Estimated by a model fitted to DFT

With estimated HSE06, we obtain for the I_O-O_i pair in hexagonal La2O3 a binding energy in the neutral charge state of 2.65 eV.
Calculations on Y in interstitial configuration with charge +3 in GaSb (space group F-43m) (zinc-blende) with estimated r2SCAN yield a rate-limiting migration barrier of 1.35 eV.
Calculations on Hf on Ga's site next to interstitial Mn in wurtzite GaN with ML-predicted HSE06 yield a stabilization energy of the pair in Hf_Ga(+1) + Mn_i(+1) → Hf_Ga–Mn_i(+2) of -0.25 eV.
With surrogate HSE06, we obtain for substitutional As on the C site and Au substituting for C side by side in diamond (remark: shallow levels aren't counted) a E(+1/0) − E_VBM of 0.67 eV.
Calculations on the Sc_Hf-Ta_Hf complex in HfO2 (space group Pca21) with ML-HSE06 yield a binding energy of the pair in charge state 0 of 0.26 eV.
With ML-HSE06, we obtain for the first-neighbour pair formed by one Sn atom in place of a host In atom and Ca on the In sublattice in CuAu-type InGaAs2 (an ordered alloy) a binding energy for Ca_In(-1) + Sn_In(+1) → Ca_In–Sn_In(0) of 0.25 eV.
Calculations on Ti in place of one In atom next to a vacancy on the P site in zinc-blende InP (space group F-43m) with ML-predicted HSE06 yield a Fermi-level-dependent binding energy at the conduction band's bottom of 0.46 eV.
With ML-r2SCAN, we obtain for the +2 state of Mg in interstitial configuration in zinc-blende ZnTe a migration barrier of 0.72 eV.